(111)-oriented Hf₃HgN surface (Cmcm, orthorhombic) by ML-r²SCAN -> surface energy per unit area 1.94 J/m2